{"compound": "monoclinic Y4GeSbSe2", "space_group": "P2/m", "method": "ML-r2SCAN+rVV10", "lowest unscreened intraband plasma energy over electric-field directions [eV]": 3.57}
{"compound": "hexagonal Pt3In2", "space_group": "P63/mmc", "method": "ML-r²SCAN", "lowest unscreened intraband plasma energy over electric-field directions [eV]": 2.20}
{"compound": "Zr2IrAl8", "space_group": "P4/mmm", "method": "ML-r²SCAN", "lowest unscreened intraband plasma energy over electric-field directions [eV]": 3.46}
{"compound": "SrZr3In4", "space_group": "P4/mmm", "method": "ML-r²SCAN", "lowest unscreened intraband plasma energy over electric-field directions [eV]": 2.36}